A fitted model's guesses for known or invented materials (not calculations):

At the ML-r²SCAN+rVV10 level, Fm-3m Ca(111) on a P-6m2 WC(10-11) substrate (remark: this method failed a lab check) shows an interfacial work of separation of 2.45 J/m2.